Estimated by a model fitted to DFT

At the ML-r2SCAN+rVV10 level, orthorhombic HfSi2(021) deposited on cubic Co2MnSi(110) shows a work of separation of 3.36 J/m².